Surrogate-model predictions

ML-predicted r²SCAN+rVV10 gives LaCuOSe(101) [P4/nmm] with a CdAs₂(100) [I4₁22] overlayer a work of interfacial separation of 0.64 J m-2.